# Learned estimates of DFT results for known or invented materials

formula; space group; system; theory; surface energy γ [J/m2]
VCoN3; Cmcm; (011) surface; ML-r2SCAN; 1.0
ScInHf2 (10-14) surface; No. 166; -; ML-r²SCAN+rVV10; 1.7
La2PdTe3 (001) surface; No. 62; -; ML-r²SCAN+rVV10; 0.7
Al2Mo3BrCl5O8; Pmc21; (110) surface; ML-r²SCAN+U+rVV10; 0.4
Fe6AlSi (112) surface; No. 123; -; ML-r2SCAN; 2.1
SrMn2CrF8 (100) surface; No. 65; -; ML-r²SCAN+U+rVV10; 0.5
RbLuSiS4 (012) surface; No. 4; -; ML-r2SCAN; 0.3
In4Al3P7 (010) surface; No. 44; -; ML-r2SCAN; 0.8